amorphous La60Sr20W20 oxide / ML-r2SCAN with HSE06's shift (remark: a learned potential made the glass; this method failed a lab check) / estimated band gap energy by the Tauc method 4.4 eV
amorphous C56Si37N7 at 2.835 g/cm³ / ML-r2SCAN+rVV10 (remark: a learned potential made the glass) / formation energy per atom (E_form) 0.2 eV/atom
Hf₂SeS₆ (space group C2/m, no. 12), nickel substituting for hafnium / ML-HSE06 (remark: further charges may be stable) / charge-state transition level (0/-) referenced to the VBM 0.5 eV
Mg2Ge (space group P63/mmc), neutral Ge vacancy, Ge-rich / ML-r2SCAN / formation energy E_f 1.9 eV
MgV₆P₄ (space group P6̄m2, no. 187), interchange of one V atom and one P atom, charge: 0 / ML-r2SCAN / antisite pair formation energy (nearby sites) 3.4 eV
Mg₂InTaN₄ (space group I4̄2m, no. 121) / ML-r2SCAN+rVV10 / shear modulus G 63 GPa
FrF₂ (space group P4₃2₁2, no. 96) / ML-r2SCAN / shear modulus G 8 GPa
LaBiCdO₂F₄ (space group I4mm, no. 107) / ML-r2SCAN+rVV10 / CBM effective mass 0.5 m_0
C₁₂H₃₀N₂O₇ (space group R3, no. 146) / ML-r2SCAN (remark: without LO-TO splitting) / highest optical phonon frequency at Γ 3220 cm-1
amorphous ZrLuSe (atomic ratio Zr:Lu:Se = 19:14:67) / ML-r2SCAN+rVV10 (remark: a learned potential made the glass) / formation energy per atom (E_form) -1.4 eV/atom
Sc₂CdAg₂Se₄O (space group P6₃mc, no. 186) / ML-r2SCAN+rVV10 / CBM effective mass 0.8 m_0
In₇GaP₈ (space group F4̄3m, no. 216), oxygen substituting for phosphorus / ML-HSE06 (remark: further charges may be stable) / charge-state transition level (+/0) referenced to the VBM 1.2 eV
amorphous Nb₁₉.₆Si₇.₁Al₂.₈Sr₁.₆O₆₈.₉ / ML-r2SCAN+rVV10 (remark: a learned potential made the glass) / formation energy per atom (E_form) -2.9 eV/atom
ZrSi on top of AlSb(110) / ML-r2SCAN / interface energy E_int 1.1 J/m²
Hf₂Ga₃ on top of diamond(111) / ML-r2SCAN / interface energy E_int 3.1 J/m²
TiNb₃S₅ (space group Pm3̄m, no. 221), (111) surface / ML-r2SCAN+rVV10 / surface formation energy 1.0 J/m²